tetragonal Rh₂ScZn (P4/mmm) by ML-DFT-r2SCAN → plasma frequency ω_p 5.06 eV
triclinic Ba₂SbSn₈ (P1) by ML-DFT-r2SCAN → plasma frequency ω_p 3.11 eV
trigonal S₃Se₄Ta₁₅Ti (P3̄) by ML-DFT-r2SCAN → plasma frequency ω_p 2.16 eV
Sn2BaPd9 (P4/mmm) by ML-DFT-r2SCAN → plasma frequency ω_p 2.88 eV
InNiAs4 (P21/c) by ML-DFT-r2SCAN → plasma frequency ω_p 3.06 eV
AlB2-type ScZn₂ by ML-DFT-r2SCAN → plasma frequency ω_p 5.54 eV
orthorhombic Ba₄Tm₃Zr₄ (Immm) by ML-DFT-r2SCAN → plasma frequency ω_p 1.89 eV
cubic SiV (Pm3̄m) by ML-r2SCAN, from the Fermi surface → mean plasma frequency 5.57 eV
orthorhombic BaCu₈Fe₈Pd₇ (P2₁2₁2) by ML-DFT-r2SCAN → plasma frequency ω_p 3.62 eV
Y3Mn2Si2Ni8Pd8 (Im-3m) by ML-DFT-r2SCAN → plasma frequency ω_p 3.07 eV
tetragonal Al₂BaNi₄ (P4₂/mnm) by ML-DFT-r2SCAN → plasma frequency ω_p 3.41 eV
trigonal Mn₃Pt₃Sc₄Te₄ (P3̄m1) by ML-DFT-r2SCAN → plasma frequency ω_p 1.87 eV
orthorhombic AlCu₇Rh₉Zn₁₃ (Immm) by ML-DFT-r2SCAN → plasma frequency ω_p 4.45 eV
monoclinic CaPtTe₂ (P2₁/m) by ML-r2SCAN+rVV10 → plasma frequency ω_p 1.92 eV
hexagonal AuPt₂Ti₃Zn₃ (P6̄2m) by ML-DFT-r2SCAN → plasma frequency ω_p 2.37 eV
monoclinic CuTe₅ (C2/m) by ML-DFT-r2SCAN → plasma frequency ω_p 6.07 eV
tetragonal Fe₃GaNi₁₂ (P4/mmm) by ML-DFT-r2SCAN → plasma frequency ω_p 5.01 eV
triclinic AgAl₃Zn₃ (P1̄) by ML-DFT-r2SCAN → plasma frequency ω_p 8.01 eV
orthorhombic BaNi₂Si₃ (Cmcm) by ML-DFT-r2SCAN → plasma frequency ω_p 2.92 eV
PdNi5Al4 (P4/mmm) by ML-DFT-r2SCAN → plasma frequency ω_p 5.62 eV
NiSAl (Cmcm) by ML-DFT-r2SCAN → plasma frequency ω_p 3.38 eV
orthorhombic BaLa₅Zn₆ (Cmmm) by ML-DFT-r2SCAN → plasma frequency ω_p 3.20 eV
cubic Ir₄PbY (F4̄3m) by ML-DFT-r2SCAN → plasma frequency ω_p 2.93 eV
monoclinic Ni₃Pd₄V₂ (C2/m) by ML-DFT-r2SCAN → plasma frequency ω_p 2.67 eV
tetragonal CuGa₄NiRh₈Zn₂ (P4/mmm) by ML-DFT-r2SCAN → plasma frequency ω_p 4.20 eV
tetragonal Co₂GaMg₂ (P4/mbm) by ML-DFT-r2SCAN → plasma frequency ω_p 2.45 eV
tetragonal AlGe₇Ti₂Zr₂ (I4̄m2) by ML-DFT-r2SCAN → plasma frequency ω_p 2.85 eV
orthorhombic Ba₆Bi₆O₁₇ (Immm) by ML-DFT-r2SCAN → plasma frequency ω_p 2.04 eV
Ba3Y2Ge9IrAu4 (Amm2) by ML-DFT-r2SCAN → plasma frequency ω_p 3.54 eV
TaCoCu (Cmcm) by ML-DFT-r2SCAN → plasma frequency ω_p 3.63 eV
tetragonal FeGa₁₂Hf₃ (P4/mmm) by ML-DFT-r2SCAN → plasma frequency ω_p 4.21 eV
orthorhombic Co₂Ge₃Ni (Cmmm) by ML-DFT-r2SCAN → plasma frequency ω_p 4.81 eV